Machine-learning estimates, not calculations

* cubic FeNi3 (100)/tetragonal Ba4As2O (001): surrogate r2SCAN+rVV10 (remark: this method failed a lab check: work of separation) work per unit area to separate the interface into two free surfaces 1.76 J m-2
* MAX-phase V2GaC (0001)/palmierite-type strontium orthovanadate (01-12): surrogate r2SCAN+rVV10 (remark: this method failed a lab check: work of separation) work per unit area to separate the interface into two free surfaces 1.5 J m-2
* post-perovskite CaPtO3 (010)/cubic lead sulfide (111): surrogate r2SCAN+rVV10 work per unit area to separate the interface into two free surfaces 2.31 J m-2
* trigonal titanium diselenide (0001)/trigonal tantalum hemicarbide (0001): surrogate r2SCAN+rVV10 work per unit area to separate the interface into two free surfaces 2.35 J m-2